ML estimates (not calculations):

We ran ML-r2SCAN+rVV10 with HSE06 band edges on Bi(0001) on YTaO4(−111) (M′-fergusonite structure) and found that its barrier height ΦBn is 1.81 eV.
When Fe(110) bonded to YTaO4(−111) is calculated with ML-r2SCAN+rVV10 with HSE06 band edges, the barrier height ΦBn is 1.67 eV.
We ran ML-r2SCAN+rVV10 with HSE06 band edges on Ag(111) on Ti-ended CaTiO3(010) (orthorhombic perovskite structure) and found that its barrier height ΦBn is 0.41 eV.
When Pb(111) bonded to Li-ended LiAlO2(101) is calculated with ML-r2SCAN+rVV10 with HSE06 band edges, the barrier height ΦBn is 2.81 eV.
When Au(111) bonded to SrMoO4(112) is calculated with ML-r2SCAN+rVV10 with HSE06 band edges, the barrier height ΦBn is 1.89 eV.
We ran ML-r2SCAN+rVV10 with HSE06 band edges on RuAl(110) bonded to CaCO3(10−14) and found that its barrier height ΦBn is 3.52 eV.
When Sr(111) bonded to Li2O(110) is calculated with ML-r2SCAN+rVV10 with HSE06 band edges, the barrier height ΦBn is 2.30 eV.
We ran ML-r2SCAN+rVV10 with HSE06 band edges on Pd(001) bonded to LaPO4(010) and found that its barrier height ΦBn is 4.20 eV.
We ran ML-r2SCAN+rVV10 with HSE06 band edges on Ni(111) bonded to ZnO(11−20) and found that its barrier height ΦBn is 0.20 eV.
We ran ML-r2SCAN+rVV10 with HSE06 band edges on Sn(100) bonded to LaPO4(010) and found that its barrier height ΦBn is 3.54 eV.
We ran ML-r2SCAN+rVV10 with HSE06 band edges on TiN(001) on Na2O(110) (antifluorite structure) and found that its barrier height ΦBn is -0.01 eV.
We ran ML-r2SCAN+rVV10 with HSE06 band edges on Os(0001) bonded to SrF2(111) and found that its barrier height ΦBn is 3.80 eV.
We ran ML-r2SCAN+rVV10 with HSE06 band edges on Os(0001) on Li2SiO3(100) (lithium metasilicate structure) and found that its barrier height ΦBn is 3.75 eV.
We ran ML-r2SCAN+rVV10 with HSE06 band edges on W(110) on NaTaO3(120) (orthorhombic perovskite structure) and found that its barrier height ΦBn is 0.12 eV.
We ran ML-r2SCAN+rVV10 with HSE06 band edges on Zr(0001) on CaO(001) (rock salt structure) and found that its barrier height ΦBn is 1.22 eV.
When Re(0001) bonded to polar orthorhombic hafnia-structured HfO2(100) is calculated with ML-r2SCAN+rVV10 with HSE06 band edges, the barrier height ΦBn is 2.09 eV.
When Sc(0001) on BaO-ended BaTiO3(001) (cubic perovskite structure) is calculated with ML-r2SCAN+rVV10 with HSE06 band edges, the barrier height ΦBn is -0.02 eV.
We ran ML-r2SCAN+rVV10 with HSE06 band edges on Ca(111) bonded to BaF2(110) and found that its barrier height ΦBn is 1.39 eV.
When Ta(110) bonded to ZnGa2O4(001) is calculated with ML-r2SCAN+rVV10 with HSE06 band edges, the barrier height ΦBn is 0.31 eV.
When Zr(0001) bonded to Zr-ended CaZrO3(010) is calculated with ML-r2SCAN+rVV10 with HSE06 band edges, the barrier height ΦBn is 1.31 eV.
When Sb(0001) bonded to LaInO3(010) is calculated with ML-r2SCAN+rVV10 with HSE06 band edges, the barrier height ΦBn is 1.47 eV.
When Ga(010) bonded to TiO2-ended BaTiO3(001) is calculated with ML-r2SCAN+rVV10 with HSE06 band edges, the barrier height ΦBn is -0.02 eV.
When Ir(001) bonded to WO3(001) is calculated with ML-r2SCAN+rVV10 with HSE06 band edges, the barrier height ΦBn is 0.27 eV.
We ran ML-r2SCAN+rVV10 with HSE06 band edges on Ag(111) bonded to rutile-structured GeO2(110) and found that its barrier height ΦBn is 0.35 eV.
We ran ML-r2SCAN+rVV10 with HSE06 band edges on W(110) bonded to zinc blende-structured SiC(110) and found that its barrier height ΦBn is 0.52 eV.
We ran ML-r2SCAN+rVV10 with HSE06 band edges on Pd(111) on HfO2(001) (tetragonal zirconia structure) and found that its barrier height ΦBn is 2.37 eV.
When Pd(111) bonded to KBr(110) is calculated with ML-r2SCAN+rVV10 with HSE06 band edges, the barrier height ΦBn is 2.54 eV.
When Pd(001) bonded to Li2O(111) is calculated with ML-r2SCAN+rVV10 with HSE06 band edges, the barrier height ΦBn is 4.75 eV.
When CoAl(110) bonded to Zr-ended CaZrO3(010) is calculated with ML-r2SCAN+rVV10 with HSE06 band edges, the barrier height ΦBn is 2.20 eV.
We ran ML-r2SCAN+rVV10 with HSE06 band edges on Pd(001) bonded to HfSiO4(101) and found that its barrier height ΦBn is 4.31 eV.
When Ca(001) on Sn-ended SrSnO3(010) (orthorhombic perovskite structure) is calculated with ML-r2SCAN+rVV10 with HSE06 band edges, the barrier height ΦBn is -0.23 eV.
When Ag(111) bonded to CaTiO3(001) is calculated with ML-r2SCAN+rVV10 with HSE06 band edges, the barrier height ΦBn is 0.37 eV.